Surrogate-model predictions

When Mg on a lattice site neighboring Pd on a lattice site (MgGe–PdGe) in diamond-cubic germanium is calculated with estimated HSE06, the binding energy (positive if they attract) (Mg_Ge(-2) + Pd_Ge(0) → Mg_Ge–Pd_Ge(-2)) is 0.62 eV.
We ran ML-HSE06 on a Mg-on-In substitution neighboring Na at an interstitial site (Mg<sub>In</sub>–Na<sub>i</sub>) in bixbyite indium(III) oxide and found that its binding energy (positive if they attract) (between neutral defects) is 2.49 eV.
We ran estimated HSE06 on a Li-on-Ga substitution neighboring Na at an interstitial site (Li<sub>Ga</sub>–Na<sub>i</sub>) in wurtzite gallium nitride (P6<sub>3</sub>mc) and found that its binding energy (positive if they attract) (Li_Ga(-2) + Na_i(+1) → Li_Ga–Na_i(-1)) is 1.7 eV.
We ran surrogate HSE06 on Sc on a lattice site neighboring Fe at an interstitial site (Sc<sub>Si</sub>–Fe<sub>i</sub>) in diamond cubic silicon and found that its binding energy (positive if they attract) (between neutral defects) is 1.37 eV.
When a P-on-Si substitution neighboring Cu at an interstitial site (P<sub>Si</sub>–Cu<sub>i</sub>) in quartz (silica) (P3<sub>2</sub>21) is calculated with ML-HSE06, the binding energy (positive if they attract) (P_Si(+1) + Cu_i(+2) → P_Si–Cu_i(+3)) is -2.03 eV.
We ran ML-predicted HSE06 on Te on O's site next to interstitial Be in α-Al2O3 (R-3c) and found that its binding energy (positive if they attract) (between neutral defects) is 0.56 eV.
When a P-on-N substitution neighboring a S-on-N substitution (PN–SN) in h-boron nitride is calculated with ML-predicted HSE06, the binding energy (positive if they attract) (between neutral defects) is 0.17 eV.
We ran surrogate HSE06 on a W-on-Si substitution neighboring Na at an interstitial site (W<sub>Si</sub>–Na<sub>i</sub>) in disilicon dinitride oxide (Si<sub>2</sub>N<sub>2</sub>O) (Cmc2<sub>1</sub>) and found that its binding energy (positive if they attract) (W_Si(0) + Na_i(+1) → W_Si–Na_i(+1)) is 0.42 eV.
We ran ML-HSE06 on a B-on-Zr substitution neighboring a Sr-on-Hf substitution (BZr–SrHf) in HZO (HfZrO<sub>4</sub>) (Pc) (ordered alloy structure) and found that its binding energy (positive if they attract) (Fermi level at mid-gap) is 0.53 eV.
We ran estimated HSE06 on a Fe-on-Zr substitution neighboring a N-on-O substitution (FeZr–NO) in zircon (ZrSiO<sub>4</sub>) and found that its binding energy (positive if they attract) (Fe_Zr(-1) + N_O(+1) → Fe_Zr–N_O(0)) is 1.14 eV.
We ran ML-HSE06 on a Sn-on-Si substitution neighboring a vacancy on the O sublattice (SnSi–VO) in zircon-type hafnium silicate and found that its binding energy (positive if they attract) (Fermi level at mid-gap) is 2.03 eV.
We ran ML-predicted HSE06 on a Ga-on-Y substitution neighboring a vacancy on the O sublattice (GaY–VO) in C-type yttria and found that its binding energy (positive if they attract) (Ga_Y(0) + v_O(+2) → Ga_Y–v_O(+2)) is 1.07 eV.